Machine-learning estimates, not calculations

ML-estimated r2SCAN+rVV10 predicts that Cmcm HfSi2(010) on Fd-3m ZrW2(110) has a work of separation of 4.64 J/m².